All values below are estimates from a machine-learned model of what the named method would give, not calculations or measurements. Some random noise has been added.

Applied to As occupying one Si site at the interface that Si (100) forms with Sn (remark: an idealized interface), surrogate r²SCAN gives the bulk-to-interface segregation energy as -0.50 eV.
The segregation energy per dopant atom for one Zn atom in place of a host Ge atom at the plane of contact between Ca₅Si₃ and Ge (100) (remark: an idealized interface), according to surrogate r²SCAN, is -0.9 eV.
Estimated bulk-to-interface transfer energy (dopant energy at the best interface site minus that in the semiconductor) for Ge on a host lattice site where EuSi₂ meets Si (110) (remark: an idealized interface) (surrogate r²SCAN): -0.42 eV.
For reference, the surrogate r²SCAN segregation energy per atom (most stable interface position minus a position inside the semiconductor) for the C-on-Si substitution at the plane of contact between W and SiGe (110) (remark: an idealized interface) is about -0.8 eV.
The surrogate r²SCAN result for the segregation energy (final minus initial energy as the dopant leaves the semiconductor interior for the best interface site) of one Te atom in place of a host Si atom in the interfacial region of Sc₃Si₅/Si (100) (remark: an idealized interface) is -2.6 eV.
If you need the best-site segregation energy (interface minus semiconductor interior) for the ZrSi₂/Ge (100) heterointerface hosting one B atom in place of a host Ge atom (remark: an idealized interface), surrogate r²SCAN gives about -0.9 eV.
For a substitutional Mg atom in the interfacial region of TiAl₂/Si (100) (remark: an idealized interface), the minimum segregation energy (interface minus semiconductor interior, at the most favourable site) expected from surrogate r²SCAN is -2.0 eV.
Within surrogate r²SCAN, the interface segregation energy for one Sn atom in place of a host Ge atom sitting between the NiSi film and the Ge (100) surface (remark: an idealized interface) comes to -0.49 eV.
In the surrogate r²SCAN description of a substitutional B atom at the interface between Re and Si (110) (remark: an idealized interface), the segregation energy (energy change on moving the dopant from inside the semiconductor to its most stable interface site) is -1.0 eV.
For the a-Zr₀.₉Al₀.₁O₁.₉₅/Si (100) interface with a single Hf interstitial (remark: an idealized interface; a learned potential made the glass), surrogate r²SCAN gives the segregation energy (final minus initial energy as the dopant leaves the semiconductor interior for the best interface site) as -2.5 eV.
Our surrogate r²SCAN estimate of the energy of segregation (dopant at the optimal interface site minus dopant in the semiconductor) for Ta at an interstitial site at the buried interface of NiP₃ (relaxed from COD 1526484)-covered Si (110) (remark: an idealized interface) is -1.8 eV.
The segregation energy (minimum dopant energy over interface sites minus its energy within the semiconductor) that surrogate r²SCAN assigns to the TiGe₂ (C54)/Si (111) heterointerface hosting In on the Si sublattice (remark: an idealized interface) is about -1.1 eV.
